Estimated by a model fitted to DFT

Crystal  Symmetry  System  Functional  Migration barrier [eV]
hexagonal La<sub>2</sub>O<sub>3</sub>  P-3m1  silver interstitial migration, neutral  ML-r2SCAN  0.76
rhombohedral YOF  R-3m  calcium interstitial migration, +2 charge state  ML-predicted r2SCAN  1.53
orthorhombic Si<sub>2</sub>N<sub>2</sub>O  Cmc2<sub>1</sub>  iron interstitial migration, +3 charge state  estimated HSE06  0.63
3C-SiC  F-43m  nitrogen interstitial migration, -1 charge state  ML-predicted r2SCAN  2.34
diamond-cubic Ge  Fd-3m  silicon interstitial migration, neutral  ML-estimated r2SCAN  0.67
anatase TiO<sub>2</sub>  I4<sub>1</sub>/amd  iron interstitial migration, +2 charge state  ML-HSE06  0.84
polar orthorhombic HfO<sub>2</sub>  Pca2<sub>1</sub>  oxygen-vacancy-assisted migration of oxygen-site arsenic, +1 charge state  ML-predicted r2SCAN  1.95
bixbyite Y<sub>2</sub>O<sub>3</sub>  Ia-3  oxygen-vacancy-assisted migration of oxygen-site sulfur, +2 charge state  ML-estimated HSE06  1.69
fluorite-type NiSi<sub>2</sub>  Fm-3m  nickel-vacancy-assisted migration of nickel-site tungsten  ML-estimated r2SCAN  3.3
bixbyite In<sub>2</sub>O<sub>3</sub>  Ia-3  phosphorus interstitial migration, -1 charge state  ML-estimated r2SCAN  1.65
ZrO2  P42/nmc  Se migration by the interstitial mechanism, tetragonal, charge +4  estimated r2SCAN  2.07
ZnO  P63mc  Fe migration by the interstitial mechanism, wurtzite, charge 0  ML-estimated r2SCAN  0.66